Rough figures, taken from calculations and perturbed at random

o-HfO2 (Pca21), aluminum-yttrium pair (Al(Hf)–Y(Hf)) by approximate DFT-HSE06 (remark: the host may rearrange around Al_Hf–Y_Hf(+1); the host may rearrange around Al_Hf(+1)) -> E_b (Al(Hf)^+1 + Y(Hf)^0 → (Al(Hf)-Y(Hf))^+1, positive = bound) 1.48 eV